Within ML-r2SCAN+rVV10 with HSE06 band edges, Sn(100)/baddeleyite-type ZrO2(001) is found to have an electron barrier of 1.15 eV.
Bi(0001) on Na2O(111) (antifluorite structure) was studied in ML-r2SCAN+rVV10 with HSE06 band edges, where its electron barrier equals 2.54 eV.
Within ML-r2SCAN+rVV10 with HSE06 band edges, Ir(111)/HfSiO4(101) is found to have an electron barrier of 4.51 eV.
Os(0001) on MgGa2O4(001) (spinel structure) was studied in ML-r2SCAN+rVV10 with HSE06 band edges, where its electron barrier equals 1.78 eV.
Zn(0001)/HfSiO4(101) was studied in ML-r2SCAN+rVV10 with HSE06 band edges, where its electron barrier equals 3.27 eV.
Within ML-r2SCAN+rVV10 with HSE06 band edges, Au(111)/AlN(10−10) is found to have an electron barrier of 3.37 eV.
Be(0001)/LiGaO2(100) was studied in ML-r2SCAN+rVV10 with HSE06 band edges, where its electron barrier equals 1.31 eV.
Within ML-r2SCAN+rVV10 with HSE06 band edges, CuZn(110)/CaTiO3(001) is found to have an electron barrier of 0.27 eV.
Within ML-r2SCAN+rVV10 with HSE06 band edges, TiN(001)/BaO(001) is found to have an electron barrier of 0.32 eV.
Tl(0001)/Sr2TiO4(001) was studied in ML-r2SCAN+rVV10 with HSE06 band edges, where its electron barrier equals 0.93 eV.
Ta(110)/YAlO3(100) was studied in ML-r2SCAN+rVV10 with HSE06 band edges, where its electron barrier equals 2.71 eV.
Ir(111)/AlN(10−10) was studied in ML-r2SCAN+rVV10 with HSE06 band edges, where its electron barrier equals 3.46 eV.
CuAu(101)/CeO2(111) was studied in ML-r2SCAN+rVV10 with HSE06 band edges, where its electron barrier equals 0.86 eV.
Ir(111) on HfGeO4(001) (scheelite structure) was studied in ML-r2SCAN+rVV10 with HSE06 band edges, where its electron barrier equals 2.40 eV.
Pt3Sn(111)/rutile-type TiO2(110) was studied in ML-r2SCAN+rVV10 with HSE06 band edges, where its electron barrier equals 0.59 eV.
Within ML-r2SCAN+rVV10 with HSE06 band edges, Sb(0001)/KCl(110) is found to have an electron barrier of 3.51 eV.
K(110)/bixbyite-type In2O3(110) was studied in ML-r2SCAN+rVV10 with HSE06 band edges, where its electron barrier equals -0.56 eV.
W(110)/Al-ended LiAlO2(101) was studied in ML-r2SCAN+rVV10 with HSE06 band edges, where its electron barrier equals 2.88 eV.
Sb(0001)/Li3PO4(110) was studied in ML-r2SCAN+rVV10 with HSE06 band edges, where its electron barrier equals 5.33 eV.
Ca(111) on La2O3(0001) (A-type sesquioxide structure) was studied in ML-r2SCAN+rVV10 with HSE06 band edges, where its electron barrier equals 0.77 eV.
Re(0001)/Si2N2O(010) was studied in ML-r2SCAN+rVV10 with HSE06 band edges, where its electron barrier equals 4.10 eV.
Within ML-r2SCAN+rVV10 with HSE06 band edges, Co(0001)/MgO(110) is found to have an electron barrier of 3.01 eV.
Within ML-r2SCAN+rVV10 with HSE06 band edges, Bi(0001)/BiOCl(001) is found to have an electron barrier of -0.03 eV.
Within ML-r2SCAN+rVV10 with HSE06 band edges, Rh(111)/bixbyite-type In2O3(110) is found to have an electron barrier of 0.09 eV.
Pd(111)/LaGaO3(120) was studied in ML-r2SCAN+rVV10 with HSE06 band edges, where its electron barrier equals 3.01 eV.
Within ML-r2SCAN+rVV10 with HSE06 band edges, Ir(001)/MgSiN2(100) is found to have an electron barrier of 3.47 eV.
Within ML-r2SCAN+rVV10 with HSE06 band edges, Ag(111)/NaTaO3(001) is found to have an electron barrier of 0.27 eV.
Within ML-r2SCAN+rVV10 with HSE06 band edges, Pb(111)/β-silicon nitride-type Si3N4(0001) is found to have an electron barrier of 3.72 eV.
Ga(010) on Li2O(110) (antifluorite structure) was studied in ML-r2SCAN+rVV10 with HSE06 band edges, where its electron barrier equals 3.26 eV.
Within ML-r2SCAN+rVV10 with HSE06 band edges, CuPd(110)/NaTaO3(010) is found to have an electron barrier of 0.79 eV.
Within ML-r2SCAN+rVV10 with HSE06 band edges, Al3Sc(111)/LaOCl(001) is found to have an electron barrier of 1.61 eV.
Mo(110)/Sr-ended SrHfO3(010) was studied in ML-r2SCAN+rVV10 with HSE06 band edges, where its electron barrier equals 1.75 eV.